Within ML-PBEsol, Ti13Nb4Te4N15 in P-3m1 is found to have a states at Fermi level of 0.381 per eV per atom.
Within ML-r2SCAN+U, Ti2MnSeS2O15 in P21/c is found to have a volume of 13.2 Å³ per atom.
Within ML-r2SCAN, La6MgSi5 in Immm is found to have a mean interband ε2 from 800 to 2500 nm of 26.6.
Within ML-r2SCAN, Cu2Al2TeS3 in C2 is found to have a highest longitudinal phonon frequency at gamma of 466 cm-1.
Within ML-HSE06, B35H4 in P-1 is found to have an estimated least direct gap of 1.85 eV.
Within ML-r2SCAN, VMoRhGa in Pmmm is found to have an interband ε2 (0.75 eV) of 45.0.
Within ML-r2SCAN+rVV10, YbZrIn3Bi in P-1 is found to have a resistivity times mean free path along best axis of 19.0 ×10⁻¹⁶ Ω m².
Within ML-r2SCAN+rVV10, Bi2InS4I in C2/m is found to have a Young's modulus of 55 GPa.